Output of a DFT surrogate (not simulated directly).

F-43m CdSe(110) on P42/nmc ZrO2(001), fit 2; ML-r2SCAN+rVV10 with HSE06 band edges; valence offset (film less substrate): 2.60 eV
Fm-3m SrO(100) on I-42d CuAlTe2(001); ML-r2SCAN+rVV10 with HSE06 band edges; valence offset (film less substrate): -0.01 eV